Calculated results with some random noise added

| compound | case | functional | remark | binding energy (positive if they attract) (v_Al(-3) + v_O(+1) → v_Al–v_O(-2)) [eV] |
|---|---|---|---|---|
| sapphire (Al<sub>2</sub>O<sub>3</sub>) | complex formed by an Al-site vacancy and an O-site vacancy | approximate HSE06 hybrid DFT | v_Al can rearrange into a lower defect | 1.85 |